Estimates, from a fitted model

# ML-estimated volume per atom [Å^3]; ML-estimated thermal conductivity [W/(m K)]; ML-estimated melting point [K]
Zr5NiSn3: 20.8 8.4 2003
Cu2SrO4 (space group #227): 12.51 4.73 1526
Li8PbH4N4O2: 9.92 2.58 832
Ba3CoMgO6: 15.15 1.54 1611
Ca2SnTiGe2O10: 12.48 1.79 1557
Al2SbSe3 (space group #164): 26.6 1.61 1155
K2MnGe2O6: 15.72 2.37 1289
Rb2HoS3 (space group #36): 30.0 1.50 1405
NSCl9: 25.8 1.02 234
CaIrF6: 14.96 1.72 809
Rb2.7Cs0.3Mo2Br9: 32.2 0.73 896
Ba3TaAs3O: 30.4 1.12 1725
B4Ir4Au: 11.35 18.0 1614
CrTiNb2O10: 14.37 2.10 1450
H6PC2S8Se2F: 17.71 1.24 430
Rb31Rh20: 39.4 12.5 621
Y3Zr5AgO9: 13.86 4.18 2270
Cs3LaO18: 19.23 0.78 648
Ag2O4Te: 14.01 1.51 982
Sr2CeTe3: 35.6 1.43 1900
CsCuF3: 16.98 1.28 964
Y3ONS2: 19.02 3.20 2040
Hf3CdCu5Hg6Pt: 17.51 14.7 1106
LiV3H24N4O14 (space group #15): 8.74 1.63 545